Estimates, from a fitted model

# ML-estimated lattice thermal conductivity [W/(m K)]; ML-estimated Debye temperature [K]; ML-estimated bulk modulus [GPa]; ML-estimated elastic modulus [GPa]; ML-estimated thermal expansion coefficient α [10⁻⁶ K⁻¹]
Ba2BeP2, 1.7, 260, 43.0, 61, 13.6
Al4OSb3, 7.8, 270, 63, 70, 8.5
SrIr4As12, 5.0, 310, 137, 170, 8.7
CsP2 (#14), 0.65, 160, 13.8, 18, 26.7
GeTb3SbTe7, 0.66, 200, 45.2, 62, 13.9
Zr3Pd3Sb4, 2.7, 280, 116, 140, 11.9
YGdSe3, 1.8, 240, 67, 75, 12.4
EuYbP2, 4.4, 250, 75, 90, 12.1
CaPt0.6Ni0.4P3, 4.7, 380, 104, 120, 11.3
Ba0.4Sr0.6Sn5, 1.0, 180, 40.6, 45, 18.8
RuBrGe6, 2.3, 280, 64, 90, 13.2
NbCoGe, 14, 470, 204, 280, 9.3
KEuSb, 1.0, 170, 23.6, 36, 24.5
EuHg2Sb2, 0.9, 140, 38.9, 45, 18.6
CuSnAs2, 6.4, 240, 65, 62, 8.4
SbNb3Te3 (#176), 2.8, 240, 67, 100, 11.1
CuBiSeF, 1.1, 190, 64, 51, 17.8
Eu2AlGa12, 1.9, 260, 58, 77, 17.6
Ce0.91Ru3.92Os0.08Sb11.97, 1.8, 270, 98, 140, 10.2
Dy5Na2Sb6, 1.7, 200, 49.8, 67, 14.5
Cu0.41Tl0.59InO2, 4.1, 280, 107, 100, 9.7
HfRuGe (#216), 9, 350, 193, 250, 8.5
NbCo2Sb, 6.5, 310, 184, 180, 11.0
CuNbSO, 3.3, 340, 135, 150, 11.1